Estimated by a model fitted to DFT

We ran estimated r2SCAN on W_Ga + V_Ga complex, q = 0 in Ga2O3 in C2/m (β-phase) and found that its long-range migration barrier is 2.97 eV.

We ran surrogate HSE06 on manganese migration by the interstitial mechanism in HfSiO4 in I41/amd (zircon-type, charge +2) and found that its migration barrier is 0.44 eV.

We ran surrogate HSE06 on P_int^+1 in θ-Al2O3 and found that its rate-limiting migration barrier is 0.55 eV.

We ran estimated r2SCAN on the +3 state of vacancy-mediated N_P (V_P partner) in GaP in F-43m (zinc-blende) and found that its migration barrier is 2.3 eV.